Learned estimates of DFT results for known or invented materials:

Task: estimate the ML-DD-RSH-CAM result for Dy on Ag's site in AgCuIn2S4 in I-42m (remark: further charges may be stable; 4f levels left out).
Answer: (+/0) CTL above the VBM 1.44 eV

Task: estimate the ML-r²SCAN+rVV10 result for SiAg2GeF12 in P2/c (remark: without LO-TO splitting).
Answer: maximum zone-center phonon frequency (no LO-TO splitting) 823 1/cm

Task: estimate the ML-DFT (r2SCAN) result for La and V on each other's sites in La4V7Ge6 in C2/m (charge: 0).
Answer: formation energy of a pair of neighbouring anti-site defects 2.53 eV

Q: What does ML-r²SCAN+rVV10 give for ordered InSe0.75S0.25 in Pmn21 (remark: without LO-TO splitting)?
A: The maximum zone-center phonon frequency (no LO-TO splitting) is 287 1/cm.

Task: estimate the ML-DFT (r2SCAN) result for Tm2O2Se in R-3m.
Answer: modulus of rigidity (G) 71 GPa

Q: What does ML-r²SCAN+rVV10 with HSE06 band edges give for La-ended lanthanum oxyorthosilicate (010) covered by gold(111)?
A: The electron barrier height is 3.36 eV.

Task: estimate the ML-DFT (r2SCAN) result for amorphous Co82Mo3W2B13 (remark: a learned potential made the glass).
Answer: density ρ 8.99 g/cm³

Q: What does ML-DFT (r2SCAN) give for amorphous 63.7GeO2·27.4Nb2O5·8.9TiO2 (remark: a learned potential made the glass)?
A: The static k value is 11.4.

Task: estimate the ML-DFT (r2SCAN) result for RuHf2NaO7 in Cmcm.
Answer: modulus of rigidity (G) 98 GPa

Q: What does ML-r²SCAN+rVV10 give for Ga2Rb2SiSe6(110) surface in Cc?
A: The surface energy per unit area is 0.34 J m⁻².

Q: What does ML-DFT (r2SCAN) give for Ga7As3O18 in P-1?
A: The average electron effective mass is 0.30 m_e.

Task: estimate the ML-r²SCAN+rVV10 result for AuCeI2 in C2/m.
Answer: estimated band-gap energy 0.67 eV

Task: estimate the ML-r²SCAN+rVV10 result for In3Tb2LaSe6 in P63/mcm (remark: 4f levels left out).
Answer: estimated band-gap energy 0.96 eV

Q: What does ML-DFT (r2SCAN) give for Mg7GeN6 in P1?
A: The ε∞ (r2SCAN) is 4.97.

Q: What does ML-DFT (r2SCAN) give for selenium in copper at 400 K?
A: The Gibbs energy of GB segregation is -0.86 eV.

Q: What does ML-GW (G0W0@r²SCAN) give for YScTe3 in Pnma?
A: The estimated band-gap energy is 1.48 eV.